ML estimates for possibly hypothetical materials (not first-principles results):

## Na3Li3MgCl8 (space group R-3m)
ML-DFT-r2SCAN results
electron effective mass along c: 0.43 m_e

## Nb₃Mg₄Au₂ (space group C2/m)
ML-DFT-r2SCAN results
ε2 at 3 eV excluding the intraband (Drude) term: 14.5